Machine-learning estimates, not calculations

With surrogate HSE06, we obtain for the Cl–Nb complex (ClP–NbGa) in zinc-blende gallium(III) phosphide an E_bind for (Cl_P-Nb_Ga)^••• from Cl_P^•• + Nb_Ga^• (energy released on pairing) of -0.38 eV. With ML-predicted HSE06, we obtain for the Mn–Mn complex (Mn_i–Mn_i) in zinc-blende gallium(III) arsenide an E_bind for (Mn_i-Mn_i)^× from Mn_i^× + Mn_i^× (energy released on pairing) of 0.65 eV.